Neither calculated nor measured, every value below is a machine-learned model's estimate of what the named method would find. Some random noise has been added.

For the lithium-scandium pair (Li_Y–Sc_i) in C-type Y2O3, we find the estimated HSE06 association energy (positive = bound) for neutral pair from neutral constituents to be 8.89 eV.
As for As on O's site next to Cr on Si's site in Si2N2O (Cmc21), the binding energy (positive if they attract) (between neutral defects) with estimated HSE06 comes out at 2.1 eV.
Applied to phosphorus replacing oxygen next to an oxygen interstitial in C-type scandium oxide, estimated HSE06 gives the binding energy (positive if they attract) (between neutral defects) as 2.6 eV.
Estimated E<sub>bind</sub> for neutral pair from neutral constituents (energy released on pairing) for the (N<sub>O</sub> + Sb<sub>O</sub>) complex in bixbyite indium sesquioxide (estimated HSE06): about 1.05 eV.
Here the binding energy for neutral defects (positive if bound) for Au on Sc's site next to Se on O's site in cubic Sc2O3 (Ia-3) is given by estimated HSE06 as 1.6 eV.
The entry for the 1NN complex of an extra Zr atom on the monolayer with an extra Ni atom on the monolayer in 1L-MoS<sub>2</sub> (remark: all defects neutral) records the estimated HSE06 pair binding energy as about 1.8 eV.
The entry for interstitial Ag next to interstitial Sc in BN (F-43m) records the estimated HSE06 binding energy Eb for neutral defects (positive = bound) as 2.1 eV.
The table lists the estimated HSE06 complex binding energy (energy released on pairing) for neutral defects for S on O's site next to S on O's site in theta-Al2O3 (C2/m) as about -1.70 eV.
The predicted pairing energy for neutral pair from neutral constituents (isolated defects minus complex) for a pair made of a zinc substitutional on gallium and vanadium in an interstitial position in gallium antimonide-I, using estimated HSE06, is 1.6 eV.
The estimated HSE06 prediction for the defect-defect binding energy of an adsorbed Pd atom in the first coordination shell of Sb at a site normally held by S in 1L-WS<sub>2</sub> (remark: all defects neutral) is 1.8 eV.
